Surrogate-model predictions

α-aluminium oxide (R-3c, rhombohedral), boron–beryllium defect pair (B_Al–Be_i)
functional: surrogate HSE06
complex binding energy (positive means attraction) for B_Al^{2-} + Be_i^{0} ⇌ (B_Al–Be_i)^{2-}: 2.32 eV